orthorhombic calcium silver antimonide CaAgSb (Pnma), Pt_Ca, optimal growth conditions for forming the defect by ML-r2SCAN with HSE06 band edges (remark: further charges may be stable) → formation energy (EF = Eg/2) 1.42 eV